Estimates from a network trained on simulations for known or invented materials (not simulated directly).

Task: estimate the ML-hybrid DFT (HSE06) result for the (100) surface plane of triclinic Y8MnSc23O48 (No. 1) (from the bulk band edges).
Answer: ionization energy 5.24 eV

Task: estimate the ML-r2SCAN+U result for the (10-10) surface of Zn2Cd3O8 (P63mc) (from the bulk band edges).
Answer: ionization energy 5.72 eV

Task: estimate the ML-hybrid DFT (HSE06) result for the (001) surface plane of triclinic Ti4Sn14IrAsO40 (No. 2) (from the bulk band edges).
Answer: ionization energy 6.71 eV

Task: estimate the ML-r2SCAN+rVV10 result for the (31-2) surface plane of monoclinic Ag4Hg3Se2Cl14 (No. 12) (from the bulk band edges).
Answer: ionization energy 6.55 eV

Q: What does ML-r2SCAN+U give for the (001) surface plane of triclinic Nd2Ge3O9 (No. 2) (from the bulk band edges) (remark: 4f levels left out)?
A: The ionization energy is 6.85 eV.

Q: What does ML-hybrid DFT (HSE06) give for the (22-41) surface of Tl4WTeO12 (P321) (from the bulk band edges)?
A: The ionization energy is 8.19 eV.

Q: What does ML-DFT (r2SCAN) give for the (010) surface plane of monoclinic Tb3Si2S8Br (No. 15) (from the bulk band edges) (remark: 4f levels left out)?
A: The ionization energy is 6.83 eV.

Q: What does ML-hybrid DFT (HSE06) give for the (103) surface plane of tetragonal Ca3FeN3 (No. 115) (from the bulk band edges)?
A: The ionization energy is 3.11 eV.